Surrogate-model predictions for known or invented materials (not simulated directly).

We ran ML-r2SCAN+rVV10 on amorphous B70Fe26Ge4 oxide (remark: a learned potential made the glass) and found that its formation energy is -2.39 eV per atom.